Ca3Lu2SnFe4C10 (Amm2) by ML-PBEsol => compression modulus 132 GPa
LiIn5Pb2 (P4/mmm) by ML-PBEsol => compression modulus 41.2 GPa
FeZnSbO5 (Cmc21) by ML-r2SCAN+U => compression modulus 163 GPa
monoclinic LiCaZnAlO$_4$ (P2$_1$/m) by ML-r²SCAN => compression modulus 110 GPa
tetragonal Ca$_{22}$Pa$_2$Cr$_3$N$_{22}$ (I$\bar{4}$) by ML-r²SCAN => compression modulus 89 GPa
cubic InV$_2$Ti$_{20}$ (Fd$\bar{3}$m) by ML-r²SCAN => compression modulus 110 GPa
Cu3SnO4 (P41) by ML-r2SCAN+U+rVV10 => compression modulus 129 GPa
hexagonal Ga$_4$Si$_4$Sb$_3$P (P$\bar{6}$2m) by ML-r2SCAN+rVV10 => compression modulus 62 GPa
YZn10Al2 (Fmmm) by ML-r²SCAN => compression modulus 93 GPa
orthorhombic Ba$_5$P$_4$ (Cmce) by ML-r2SCAN+rVV10 => compression modulus 38.7 GPa
hexagonal Pd$_5$Te (P6$_3$22) by ML-r²SCAN => compression modulus 156 GPa
SrNi2Sn2 (C2/m) by ML-r2SCAN+rVV10 => compression modulus 68 GPa
AlScCoYO6 (P31m, #157) by ML-r²SCAN => compression modulus 199 GPa
Y6Cu2HgRuSe7 (P4/mmm) by ML-r2SCAN+rVV10 => compression modulus 78 GPa
Ti4Co2Ga5 (P2/m) by ML-r²SCAN => compression modulus 127 GPa
monoclinic TlInF$_4$ (P2$_1$/m) by ML-r2SCAN+rVV10 => compression modulus 41.7 GPa
Rb3Rh(C2O4)2Cl2·4H2O (C2/m) by ML-r²SCAN => compression modulus 21.0 GPa
orthorhombic Sr$_3$CuCd$_3$ (Imm2) by ML-PBEsol => compression modulus 30.8 GPa
orthorhombic YTi$_3$Ga$_3$N (Imm2) by ML-r²SCAN => compression modulus 121 GPa
tetragonal MgRh$_2$As (P4/mmm) by ML-r²SCAN => compression modulus 157 GPa
tetragonal HfMoZn$_2$Si$_2$ (P4/mmm) by ML-r2SCAN+rVV10 => compression modulus 159 GPa
cubic ScCo$_4$Ag (F$\bar{4}$3m) by ML-r²SCAN => compression modulus 148 GPa
cubic Zn$_2$Ge (Fm$\bar{3}$m) by ML-r²SCAN => compression modulus 71 GPa
monoclinic Al$_5$Zn$_5$Co$_3$Ni$_3$ (P2/c) by ML-r²SCAN => compression modulus 139 GPa
SnPbS3 (R-3) by ML-r2SCAN+rVV10 => compression modulus 44.7 GPa
rhombohedral KRhSeS (R3m) by ML-r2SCAN+D4 => compression modulus 64 GPa
CuNi2O4 (C2/c) by ML-r2SCAN+U => compression modulus 177 GPa
triclinic Na$_3$Li$_6$Mg$_2$ZnO$_{18}$ (P$\bar{1}$) by ML-r2SCAN+U => compression modulus 61 GPa
triclinic Fr$_{16}$O$_{19}$F$_5$ (P1) by ML-r2SCAN+rVV10 => compression modulus 20.9 GPa
tetragonal PdAu$_3$H (P4/nmm) by ML-r²SCAN => compression modulus 156 GPa
Ca3Lu9Hf (Cmc21) by ML-r²SCAN => compression modulus 38.0 GPa
trigonal RbCaYCl$_6$ (P$\bar{3}$1c) by ML-r2SCAN+rVV10 => compression modulus 17.2 GPa